Machine-learning estimates, not calculations

| Compound | Functional | Remark | Result |
|---|---|---|---|
| Pb-terminated PbTiO3 (100) (tetragonal perovskite structure)/Ni (111) interface | estimated r²SCAN+rVV10 | this method failed a lab check: a work of adhesion's change between two substrates | ideal work of separation (W_sep) 1.13 J/m2 |
| PbTiO3 (100) [P4mm] covered by Re (10-10) [P63/mmc] | estimated r²SCAN+rVV10 | this method failed a lab check: work of separation | separation work 1.95 J/m2 |
| ScS (100) [Fm-3m] covered by TbHg (111) [Pm-3m] | estimated r²SCAN+rVV10 | - | separation work 1.38 J/m2 |
| P63/mmc Hf(0001) on P63/mcm Hf5Al3N(10-10) | estimated r²SCAN+rVV10 | - | separation work 3.57 J/m2 |
| P4132 Mo3Al2C(110) on P-62m Pt2Ge(10-10) | estimated r²SCAN+rVV10 | - | separation work 4.17 J/m2 |
| Ta-terminated Ta2AlC (0001) (211 MAX structure)/Re (0001) interface | estimated r²SCAN+rVV10 | this method has passed no lab check, and failed one on pairs that react | ideal work of separation (W_sep) 5.6 J/m2 |
| Fm-3m Co2MnGa(111) on Pm-3n V3Ge(111) | estimated r²SCAN+rVV10 | - | separation work 5.64 J/m2 |
| ThRh3 (111) [Pm-3m] covered by CoGa (110) [Pm-3m] | estimated r²SCAN+rVV10 | - | separation work 3.5 J/m2 |
| Bi (0001) [R-3m] covered by ZrTe2 (0001) [P-3m1] | estimated r²SCAN+rVV10 | - | separation work 0.37 J/m2 |
| Pm-3m LaCd(111) on I4/mmm NbPd3(112) | estimated r²SCAN+rVV10 | - | separation work 2.67 J/m2 |
| NbSe2 (0001) [P63/mmc] covered by AuZn (110) [Pm-3m] | estimated r²SCAN+rVV10 | - | separation work 0.83 J/m2 |
| P63/mmc Re(10-11) on P42/mnm RuO2(100) | estimated r²SCAN+rVV10 | - | separation work 4.05 J/m2 |
| Ta2N (10-10) [P-31m] covered by VTc (110) [Pm-3m] | estimated r²SCAN+rVV10 | - | separation work 4.46 J/m2 |
| CaMoO4 (001) (scheelite structure)/In (101) interface | estimated r²SCAN+rVV10 | this method failed a lab check: a work of adhesion's change between two substrates | ideal work of separation (W_sep) 0.38 J/m2 |
| Pt(111) on N-ended TaN(10−12) (tungsten carbide structure) | estimated r²SCAN+rVV10 | this method has passed no lab check, and failed one on pairs that react | ideal work of separation (W_sep) 2.54 J/m2 |
| Nb3Ge (100) [Pm-3n] covered by SrNbO3 (010) [Pnma] | estimated r²SCAN+rVV10 | - | separation work 2.7 J/m2 |
| Cu2O (110) [Pn-3m] covered by Hf5Te4 (100) [I4/m] | estimated r²SCAN+rVV10 | this method failed a lab check: work of separation | separation work 1.32 J/m2 |
| K2PtS2 (001) [Immm] covered by PtAl (100) [P213] | estimated r²SCAN+rVV10 | this method failed a lab check: work of separation | separation work 0.47 J/m2 |
| SrSnO3 (001) (orthorhombic perovskite structure)/Cr (110) interface | estimated r²SCAN+rVV10 | this method failed a lab check: a work of adhesion's change between two substrates | ideal work of separation (W_sep) 3.46 J/m2 |
| YPt2 (111) [Fd-3m] covered by MnPt (101) [P4/mmm] | estimated r²SCAN+rVV10 | - | separation work 3.51 J/m2 |
| Fd-3m Ge(110) on Fm-3m HfO2(110) | estimated r²SCAN+rVV10 | - | separation work 0.97 J/m2 |
| Pm-3n Nb3Sn(100) on P63/mmc Mg(10-10) | estimated r²SCAN+rVV10 | - | separation work 2.33 J/m2 |
| Ho (0001) [P63/mmc] covered by Ti3B4 (001) [Immm] | estimated r²SCAN+rVV10 | - | separation work 2.8 J/m2 |
| P42/mnm RuO2(100) on P-31m Ta2N(10-10) | estimated r²SCAN+rVV10 | - | separation work 4.1 J/m2 |